{"compound": "film of orthorhombic Pd3Te2(110) on tetragonal HgCdTe2(001) [zincblende (100)]", "method": "ML-r²SCAN+rVV10", "remark": "this method failed a lab check", "work of separation [J/m²]": 0.79}
{"compound": "film of cubic zirconia(111) on orthorhombic Ba2ZnAs2(010)", "method": "ML-r²SCAN+rVV10", "remark": "this method failed a lab check", "work of separation [J/m²]": 0.62}
{"compound": "film of rhombohedral barium hexafluorosilicate (11-20) on cubic germanium(100)", "method": "ML-r²SCAN+rVV10", "remark": "this method failed a lab check", "work of separation [J/m²]": 0.30}
{"compound": "Im-3m K(100) on R3m Ga3PO7(11-20)", "method": "ML-r²SCAN+rVV10", "remark": "this method failed a lab check", "work of separation [J/m²]": 1.90}
{"compound": "Pa-3 CuS2(100) on Pm-3m Cu3Au(100), fit 2", "method": "ML-r²SCAN+rVV10", "remark": "this method failed a lab check", "work of separation [J/m²]": 2.00}
{"compound": "film of antiperovskite Ti3AlC(100) on tetragonal Ca4Sb2O(001)", "method": "ML-r²SCAN+rVV10", "remark": "this method failed a lab check", "work of separation [J/m²]": 1.30}
{"compound": "film of tetragonal tellurium dioxide (101) on cubic strontium selenide (100)", "method": "ML-r²SCAN+rVV10", "remark": "this method failed a lab check", "work of separation [J/m²]": 0.61}
{"compound": "film of cubic zinc selenide (111)A on hexagonal tungsten disulfide (0001)", "method": "ML-r²SCAN+rVV10", "remark": "this method failed a lab check", "work of separation [J/m²]": 0.35}
{"compound": "Fm-3m NaCl(100) on Fddd Sc2Se3(111)", "method": "ML-r²SCAN+rVV10", "remark": "this method failed a lab check", "work of separation [J/m²]": 0.33}
{"compound": "film of 413 MAX phase AlTi4N3(0001) on α-W(111)", "method": "ML-r²SCAN+rVV10", "remark": "this method failed a lab check", "work of separation [J/m²]": 4.66}
{"compound": "P42/mnm MnF2(110) on Fm-3m CaTe(100)", "method": "ML-r²SCAN+rVV10", "remark": "this method failed a lab check", "work of separation [J/m²]": 0.74}
{"compound": "film of tetragonal Ba3In2O6(001) on β-Ta2N(11-2-1)", "method": "ML-r²SCAN+rVV10", "remark": "this method failed a lab check", "work of separation [J/m²]": 2.35}
{"compound": "Pm-3m CoGa(110) on P21/c HfO2(111)", "method": "ML-r²SCAN+rVV10", "remark": "this method failed a lab check", "work of separation [J/m²]": 1.03}
{"compound": "film of tetragonal lutetium phosphate (100) on hexagonal lithium phosphide (0001)", "method": "ML-r²SCAN+rVV10", "remark": "this method failed a lab check", "work of separation [J/m²]": 0.79}
{"compound": "film of cubic cadmium telluride (110) on tetragonal Ba4Sb2O(001)", "method": "ML-r²SCAN+rVV10", "remark": "this method failed a lab check", "work of separation [J/m²]": 0.52}
{"compound": "film of α-MoB(001) on rhombohedral nickel chloride (0001)", "method": "ML-r²SCAN+rVV10", "remark": "this method failed a lab check", "work of separation [J/m²]": 0.54}